A machine-learned model estimated all of the following values to approximate the stated functional; they are not calculations or measurements. Some random noise has been added.

According to ML-HSE06, the total association energy (energy released when the vacancy and all dopants come together, all species neutral) for a vacancy with one Mg and two P on neighbouring lattice sites in silicon equals about 5.81 eV.
Modelling silicon with Ag at an interstitial site sitting right next to substitutional Al with ML-HSE06, one finds that the binding energy (neutral pair relative to its separate neutral parts, positive if bound) is about 1.6 eV.
For interstitial Mn held at a cluster of three N substituted next to a vacancy in germanium (remark: all defects neutral), the ML-HSE06 interstitial trapping energy is about 2.1 eV.
Note on substitutional Y and a single O interstitial on neighbouring sites in Ge: defect-pair binding energy (all species neutral, positive for attraction) with ML-HSE06 is 1.5 eV.
When SiGe, ordered as zinc blende (the real alloy is random) with one Ni atom in place of a host Ge atom sitting right next to a single Sr atom replacing Si (remark: all defects neutral) is treated with ML-HSE06, the defect-pair binding energy is 2.1 eV.
Turning to a dopant-vacancy complex of composition CTe2V in silicon (remark: all defects neutral), the ML-HSE06 total binding energy amounts to 6.28 eV.
If you need the neutral binding energy (referenced to the two isolated neutral defects, positive if pairing is favoured) for the W_Ge substitutional defect next to a single Fe atom replacing Ge in SiGe, ordered as zinc blende (the real alloy is random), ML-HSE06 gives 0.2 eV.
ML-HSE06 predicts the interstitial binding energy (relative to the existing neutral cluster and a distant neutral interstitial, positive if bound) for an interstitial Al atom bound to the vacancy-centred InV cluster in germanium to be 4.34 eV.
The entry for a pair of adjacent defects in silicon comprising Ag at a site normally held by Si and substitutional Pd records the ML-HSE06 neutral-pair binding energy as 1.0 eV.
Going by ML-HSE06, the pair stabilization energy (energy saved by combining two neutral defects into a neutral complex) for the first-neighbour pair formed by W at a site normally held by Si and Ni at an interstitial site in SiGe (F-43m) should be 1.41 eV.
The entry for a complex of interstitial S and the Ta_Ge substitutional defect at nearest-neighbour separation in SiGe (F-43m) (remark: all defects neutral) records the ML-HSE06 pair binding energy as 1.6 eV.
The ML-HSE06 number for the defect-pair binding energy (all species neutral, positive for attraction) of the nearest-neighbour configuration of the Ag-on-Ge substitution and the W_Si substitutional defect in SiGe (F-43m) is about 1.0 eV.
With exchange and correlation described by ML-HSE06, the cluster binding energy (isolated neutral vacancy and dopants minus the neutral cluster) for a vacancy decorated with two Sb and two Sn on adjacent substitutional sites in silicon is 4.5 eV.
Using ML-HSE06, we find that the neutral binding energy (referenced to the two isolated neutral defects, positive if pairing is favoured) for a single O atom replacing Ge and a single Zr interstitial on neighbouring sites in SiGe is 2.9 eV.
We consider a vacancy with one In and one Ga on neighbouring lattice sites in Si (remark: all defects neutral), for which the ML-HSE06 overall binding energy is 3.4 eV.
Applied to a substitutional Zr atom as a nearest neighbour of substitutional N in germanium, ML-HSE06 gives the binding energy (separated minus paired, all defects neutral) as 2.7 eV.
At the ML-HSE06 level, the binding energy of the added interstitial for the defect in silicon made by adding one Ag atom in an interstitial position to a vacancy with one As on neighbouring lattice sites (remark: all defects neutral) is about 4.7 eV.
ML-HSE06 pair binding strength (energy by which the neutral pair lies below its separate neutral constituents) for a complex of Bi at a site normally held by Si and the Sc_Si substitutional defect at nearest-neighbour separation in SiGe (F-43m): 1.00 eV.
